Machine-learning estimates, not calculations

With estimated r²SCAN+rVV10, we obtain for CoPt (001)/SrGa4 (112) a work of interfacial separation of 3.47 J/m².
Calculations on Pb (111)/BaNbO3 (100) with estimated r²SCAN+rVV10 yield a work of interfacial separation of 0.94 J/m².
With estimated r²SCAN+rVV10, we obtain for I-43d Y2C3(110) on R-3m NaInS2(10-14) (remark: this method failed a lab check: work of separation) a work of interfacial separation of 1.84 J/m².
Calculations on Pm-3m PrMg(100) on P21/c Ca3WO6(010) with estimated r²SCAN+rVV10 (remark: this method failed a lab check: work of separation) yield a work of interfacial separation of 1.96 J/m².
Calculations on P21212 Pd7Se4(010) on Fd-3m YRh2(100) with estimated r²SCAN+rVV10 yield a work of interfacial separation of 3.25 J/m².
With estimated r²SCAN+rVV10, we obtain for Nb2AlC (0001)/MoB2 (10-14) a work of interfacial separation of 5.07 J/m².
Calculations on CuAl2 (110)/hexagonal CdSe (0001)A with estimated r²SCAN+rVV10 (remark: this method failed a lab check: work of separation) yield a work of interfacial separation of 1.25 J/m².
Calculations on Pm-3m Ca3BiN(110) on Pm-3m KMgF3(110) with estimated r²SCAN+rVV10 yield a work of interfacial separation of 0.59 J/m².